Machine-learning estimates, not calculations

Q: What does ML-estimated HSE06 give for Ca substituting for Mo complexed with Sc substituting for Mo (Ca_Mo–Sc_Mo) in 2H-MoS2 (#194)?
A: The binding energy Eb (isolated defects minus complex) for Fermi energy at the valence band edge is 0.94 eV.

Task: estimate the surrogate HSE06 result for Na on Ga's site next to Ta on Ga's site in zinc-blende GaP (F-43m).
Answer: binding energy Eb (isolated defects minus complex) for neutral pair from neutral constituents 2.94 eV

Task: estimate the ML-estimated HSE06 result for F substituting for O complexed with K substituting for Si (F_O–K_Si) in sinoite (Si2N2O).
Answer: binding energy Eb (isolated defects minus complex) for (F_O–K_Si)^2+ formed from F_O^1+ + K_Si^1+ 1.2 eV

Q: What does ML-estimated r²SCAN give for diffusion of interstitial W in zinc-blende CdTe (q = +4)?
A: The migration barrier is 1.42 eV.

Task: estimate the ML-HSE06 result for N substituting for O complexed with an interstitial Be atom (N_O–Be_i) in monoclinic ZrO2 (#14).
Answer: binding energy Eb (isolated defects minus complex) for (N_O–Be_i)^1- formed from N_O^1- + Be_i^0 0.29 eV

Q: What does estimated HSE06 give for Cl on O's site next to Sb on Al's site in theta-Al2O3 (C2/m) (remark: shallow levels aren't counted)?
A: The charge-state transition level (3+/1+) referenced to the VBM is 3.06 eV.

Q: What does surrogate HSE06 give for Ti substituting for Al complexed with an interstitial Cl atom (Ti_Al–Cl_i) in wurtzite AlN (#186)?
A: The binding energy Eb (isolated defects minus complex) for (Ti_Al–Cl_i)^2+ formed from Ti_Al^1+ + Cl_i^1+ is -0.16 eV.

Q: What does ML-estimated HSE06 give for Cl substituting for C complexed with Sc substituting for Si (Cl_C–Sc_Si) in 4H-SiC (#186)?
A: The binding energy Eb (isolated defects minus complex) for (Cl_C–Sc_Si)^2- formed from Cl_C^1- + Sc_Si^1- is 0.78 eV.